Estimated by a model fitted to DFT

- monoclinic HfO2 (P21/c), C on Hf's site next to interstitial F: ML-predicted HSE06 pair binding energy (energy released on pairing) for C_Hf′′′′ + F_i′ → (C_Hf-F_i)′′′′′ -0.16 eV